Machine-learning estimates, not calculations

zinc-blende BAs, H in interstitial configuration, q = -1
functional: surrogate HSE06
migration enthalpy: 0.98 eV

zinc-blende GaAs, Te on the As sublattice and the Cu interstitial on neighbouring sites
functional: ML-HSE06
binding energy, neutral complex from neutral partners: 0.54 eV

monoclinic ZrO2, Zn at a site normally held by Zr and one In atom in place of a host Zr atom on neighbouring sites
functional: estimated HSE06
binding energy of the pair in charge state +2: 0.63 eV

monoclinic HfO2 [P21/c], B substituting for Hf and one Sn atom in place of a host Hf atom side by side
functional: estimated HSE06
binding energy (positive if they attract) (B_Hf(-1) + Sn_Hf(-2) → B_Hf–Sn_Hf(-3)): 0.54 eV

SiC, Y on interstitial sites carrying total charge +1, 4H
functional: ML-predicted r2SCAN
rate-limiting migration barrier: 2.36 eV

diamond-cubic Ge [Fd-3m], nearest-neighbor pair of Se on the Ge site and a Bi_Ge substitution
functional: surrogate HSE06
remark: shallow levels aren't counted
transition level above valence band (+3/+2): 0.11 eV

rhombohedral LaAlO3, Ga interstitial in the +3 charge state
functional: ML-HSE06
migration barrier: 0.91 eV

cuprite Cu2O, Ti on Cu's site next to interstitial Co
functional: surrogate HSE06
remark: shallow levels aren't counted
ε(+1/0) measured down from the conduction band edge: 0.79 eV

wurtzite AlN, Zn on Al's site next to Zn on Al's site
functional: ML-HSE06
binding energy for E_F pinned at the conduction band's bottom: -0.6 eV

beta-Si3N4, As substituting for N next to P replacing a Si atom
functional: surrogate HSE06
fixed-charge binding energy for As_N(0) + P_Si(-1) → As_N–P_Si(-1): 1.73 eV

HfZrO4 [Pc], Mg at a Hf site paired with the Hf vacancy, an ordered alloy
functional: ML-estimated HSE06
binding energy (positive if they attract) (Mg_Hf(-1) + v_Hf(0) → Mg_Hf–v_Hf(-1)): 1.23 eV

α-quartz SiO2, N at an interstitial site and a single Sr atom replacing Si side by side
functional: ML-predicted HSE06
remark: shallow levels aren't counted
+2/+1 ionization level above the VBM: 0.51 eV

C [Fd-3m], Au_C-Sr_C pair
functional: surrogate HSE06
binding energy in the neutral charge state: 6.54 eV

CaF2 [Fm-3m], La_Ca-Re_Ca complex
functional: surrogate HSE06
defect-pair binding energy for La_Ca(+1) + Re_Ca(+1) → La_Ca–Re_Ca(+2): -0.14 eV

α-Al2O3 [R-3c], nearest-neighbor pair of a Mo atom occupying an Al site and an In_Al substitution
functional: estimated HSE06
pair binding energy (In_Al(0) + Mo_Al(0) → In_Al–Mo_Al(0)): 0.11 eV

Y3Al5O12, interstitial Fe atoms [+2], garnet
functional: ML-r2SCAN
diffusion barrier: 0.76 eV